## (1 1 0)-oriented CsGaSe₂ surface (C2/c)
ML-r2SCAN+rVV10 results
IP: 4.4 eV

## In₀.₈₁₂₅Ga₀.₁₈₇₅As₀.₇₅P₀.₂₅/Cd₀.₈₇₅Mg₀.₁₂₅S₀.₄₃₇₅Se₀.₅₆₂₅ heterojunction on MgS₀.₆₂₅Se₀.₃₇₅(110)
ML-HSE06 + SOC results
remark: this method failed a lab check
valence band offset (In₀.₈₁₂₅Ga₀.₁₈₇₅As₀.₇₅P₀.₂₅ relative to Cd₀.₈₇₅Mg₀.₁₂₅S₀.₄₃₇₅Se₀.₅₆₂₅): 1.1 eV

## amorphous 93SiO₂·7WO₃
ML-r²SCAN results
remark: a learned potential made the glass
predicted E_g including tail states: 4.3 eV

## Ba in W at 550 K
ML-r²SCAN results
Gibbs energy of GB segregation: -3.1 eV

## La9ThTi2Ga2Pd24 (P1)
ML-r²SCAN results
rigidity modulus: 28 GPa

## La5Zn4 (C2/m)
ML-r²SCAN results
predicted energy band gap: 0.0 eV

## Ni4Pt3Si (P4/mmm)
ML-r²SCAN results
compression modulus: 233 GPa

## Ni₅GeO₈ (Pnn2)
ML-r2SCAN+U results
effective mass of holes: 4 mₑ